Q: What does ML-r²SCAN give for Sn15GeO32 (Fmmm)?
A: The shear modulus is 99 GPa.

Q: What does ML-r²SCAN give for Au1 B2 O6 Rh1 (R3̄)?
A: The shear modulus is 68 GPa.